Properties predicted by machine learning for materials that may not exist (not simulated directly)

Within ML-r²SCAN+rVV10, the VB(111) (CrB type)–W(110) interface (remark: this method failed a lab check) is found to have a work of adhesion (capped at twice the metal surface energy) of 5.7 J/m2. Within ML-r²SCAN+rVV10, Pt3Sn(111) on N-ended Ta2N(−12−11) (ε-Fe2N structure) (remark: this method failed a lab check) is found to have a work of adhesion (capped at twice the metal surface energy) of 3.31 J/m2. the HfC(110) (rock salt type)–Pd(001) interface was studied in ML-r²SCAN+rVV10 (remark: this method failed a lab check), where its work of adhesion (capped at twice the metal surface energy) equals 4.25 J/m2. the Hf-terminated SrHfO3(101) (orthorhombic perovskite type)–Cu(001) interface was studied in ML-r²SCAN+rVV10 (remark: this method failed a lab check), where its work of adhesion (capped at twice the metal surface energy) equals 1.35 J/m2. the TiN(110) (rock salt type)–Pb(111) interface was studied in ML-r²SCAN+rVV10 (remark: this method failed a lab check), where its work of adhesion (capped at twice the metal surface energy) equals 0.93 J/m2. the La2SiO5(100) (X1 oxyorthosilicate type)–Rh(001) interface was studied in ML-r²SCAN+rVV10 (remark: this method failed a lab check), where its work of adhesion (capped at twice the metal surface energy) equals 1.38 J/m2. Within ML-r²SCAN+rVV10, the Mo-terminated Mo2B(001) (CuAl2 type)–Re(0001) interface (remark: this method failed a lab check) is found to have a work of adhesion (capped at twice the metal surface energy) of 5.8 J/m2. Within ML-r²SCAN+rVV10, the Zr-terminated CaZrO3(010) (orthorhombic perovskite type)–Pd(111) interface (remark: this method failed a lab check) is found to have a work of adhesion (capped at twice the metal surface energy) of 1.52 J/m2.